Estimated by a model fitted to DFT

surrogate r2SCAN+rVV10 predicts that Pm-3m NdCd(110) on P4/mmm MnPt(110) has an ideal work of separation (W_sep) of 2.88 J/m². surrogate r2SCAN+rVV10 predicts that P63/mmc Cr2AlC(0001) on Im-3m Fe(100) has an ideal work of separation (W_sep) of 5.14 J/m². surrogate r2SCAN+rVV10 predicts that Fd-3m YIr2(111) on I4/mmm Sr2ZnN2(001) (remark: this method failed a lab check: work of separation) has an ideal work of separation (W_sep) of 1.89 J/m². surrogate r2SCAN+rVV10 predicts that hexagonal magnesium(10-10)/orthorhombic RbO(011) (remark: this method failed a lab check: work of separation) has an ideal work of separation (W_sep) of 0.29 J/m². surrogate r2SCAN+rVV10 gives tetragonal strontium tungstate (001)/hexagonal gallium nitride (11-20) an ideal work of separation (W_sep) of 1.6 J/m². surrogate r2SCAN+rVV10 gives cubic SrTl(110)/rhombohedral chromium tribromide (0001) (remark: this method failed a lab check: work of separation) an ideal work of separation (W_sep) of 0.48 J/m². surrogate r2SCAN+rVV10 gives Al(001) on PdSi(011) (MnP structure) (remark: this method has passed no lab check, and failed one on pairs that react) a separation work of 2.25 J/m². surrogate r2SCAN+rVV10 predicts that P6/mmm AlB2(10-11) on P6/mmm TaB2(10-11) has an ideal work of separation (W_sep) of 3.7 J/m². surrogate r2SCAN+rVV10 predicts that tetragonal dimolybdenum nitride (001)/cubic cadmium selenide (100) (remark: this method failed a lab check: work of separation) has an ideal work of separation (W_sep) of 1.88 J/m². surrogate r2SCAN+rVV10 predicts that cubic YbHg(110)/hexagonal LaGa2(10-12) has an ideal work of separation (W_sep) of 1.86 J/m². surrogate r2SCAN+rVV10 predicts that Pnma ZrPtGe(101) on P-3m1 Ta2C(10-10) has an ideal work of separation (W_sep) of 4.34 J/m². surrogate r2SCAN+rVV10 gives cubic Mo3Ga(100)/hexagonal cadmium sulfide (11-20) (remark: this method failed a lab check: work of separation) an ideal work of separation (W_sep) of 2.18 J/m². surrogate r2SCAN+rVV10 gives P-6m2 MoP(10-11) on F-43m CuCl(110) (remark: this method failed a lab check: work of separation) an ideal work of separation (W_sep) of 1.39 J/m². surrogate r2SCAN+rVV10 gives orthorhombic BaPd(010)/α-V3S(110) an ideal work of separation (W_sep) of 1.13 J/m². surrogate r2SCAN+rVV10 gives palladium(111)/B-terminated ditungsten boride (001) (remark: this method has passed no lab check, and failed one on pairs that react) a separation work of 4.35 J/m². surrogate r2SCAN+rVV10 gives fcc copper(100)/cubic tetrairon nitride (100) an ideal work of separation (W_sep) of 3.56 J/m². surrogate r2SCAN+rVV10 gives orthorhombic Nb3B4(101)/hexagonal Zr5Al3C(10-10) an ideal work of separation (W_sep) of 4.29 J/m². surrogate r2SCAN+rVV10 gives P63/mcm Zr5Si3(10-10) on Fm-3m Fe3Al(100) an ideal work of separation (W_sep) of 3.91 J/m². surrogate r2SCAN+rVV10 gives aluminum(001)/dititanium nitride (101) (remark: this method has passed no lab check, and failed one on pairs that react) a separation work of 2.93 J/m². surrogate r2SCAN+rVV10 gives AgMg(110)/niobium monoboride (010) (remark: this method has passed no lab check, and failed one on pairs that react) a separation work of 2.61 J/m². surrogate r2SCAN+rVV10 gives hexagonal ZrNi3(10-10)/hexagonal LaCu2(10-11) an ideal work of separation (W_sep) of 3.24 J/m². surrogate r2SCAN+rVV10 predicts that trigonal calcium magnesium nitride (10-11)/M'-type gadolinium tantalate (11-1) has an ideal work of separation (W_sep) of 1.08 J/m². surrogate r2SCAN+rVV10 gives rutile-type ruthenium dioxide (110)/orthorhombic diniobium carbide (100) an ideal work of separation (W_sep) of 4.01 J/m². surrogate r2SCAN+rVV10 gives hexagonal Ta2AlC(0001)/cubic strontium fluoride (111) (remark: this method failed a lab check: work of separation) an ideal work of separation (W_sep) of 0.66 J/m².